A fitted model's guesses (not simulated directly).

According to ML-r²SCAN+rVV10 with HSE06 band edges, antisite Se on the As sublattice in monoclinic AsSb₃Se₆ in Cm, no. 8 (Δμ at the growth limit of lowest defect ΔH_f) (remark: further charges may be stable) has a formation energy (E_F = E_g/2) of 0.6 eV. At the ML-r²SCAN and r²SCAN+rVV10 level, triclinic CdMgSi₂S₇ in P1, no. 1 shows a static ε_r of 8.